Properties predicted by machine learning for real and hypothetical materials (not simulated directly)

With ML-HSE06 hybrid DFT, we obtain for Nb on Hf's site in HfTiSe4 (space group P2/c) (remark: further charges may be stable) a transition level above valence band (0/-1) of 0.64 eV.

With ML-r2SCAN+rVV10 with HSE06 band edges, we obtain for P-3m1 SrZn2P2(10-11) grown on C2/m gallium oxide (100) a valence offset (film less substrate) of 3.72 eV.